We used a machine-learned model to estimate what the named method would give for every value below; these are not calculations or measurements. Some random noise has been added.

The ML-predicted HSE06 result for the pairing energy (neutral pair from neutral constituents, > 0 is attractive) of the complex formed by substitutional Hf and substitutional Ta (HfSi–TaSi) in Si-I is 2.24 eV.
If ML-predicted HSE06 is used for an As–Se defect pair (AsO–SeO) in sinoite (disilicon dinitride oxide), the resulting E_bind for neutral pair from neutral constituents (isolated defects minus complex) is -0.7 eV.
The ML-predicted r²SCAN result for the segregation energy of interstitial tantalum sitting between the Ni$_3$Ge film and the Ge(111) surface (remark: an idealized interface) is -3.9 eV.
ML-predicted HSE06 | a Nb–B defect pair (Nb_Si–B_i) in silicon-I | E_b (neutral pair from neutral constituents, energy released on pairing) | 1.62 eV
If ML-predicted r2SCAN+rVV10 is used for Co(0001) on WSi$_2$(001) (molybdenum disilicide structure) with 8.1 chlorine atoms per square nanometre where the two meet (remark: this method has passed no lab check, and failed one on pairs that react), the resulting work of separation is 0.42 J/m2.
As for Sr(001) on LaScO$_3$(100) (orthorhombic perovskite structure) with 8.7e14 carbon atoms per square centimetre trapped beneath the film (remark: not checked against measurements), the relaxed work of adhesion with ML-predicted r²SCAN comes out at 0.3 J/m2.
ML-predicted HSE06 puts the E_bind for neutral defects (isolated defects minus complex) for the (Fe_{Si}–Cd_{Si}) defect complex in Si at about 0.1 eV.
For O on Ge's site next to interstitial Pt in diamond-cubic Ge (Fd-3m), we find the ML-predicted HSE06 pair binding energy (positive if bound) for neutral defects to be 1.58 eV.
The entry for the complex formed by beryllium incorporated on the silicon sublattice and a copper interstitial defect (Be_Si–Cu_i) in zinc-blende SiGe (alloy in an ordered configuration) records the ML-predicted HSE06 pair binding energy (positive = bound) for neutral pair from neutral constituents as 1.5 eV.
The ML-predicted HSE06 pair stabilization energy (energy saved by combining two neutral defects into a neutral complex) for silicon occupying one Mo site immediately neighbouring an adsorbed iron atom in MoTe$_2$ monolayer is 2.45 eV.
In the ML-predicted r²SCAN description of the interface between Co(0001) and Sr-terminated SrHfO$_3$(101) (orthorhombic perovskite structure) containing carbon at a dose of 9.0e14 cm^-2 (remark: not checked against measurements), the relaxed separation energy per unit area is about 1.4 J/m2.
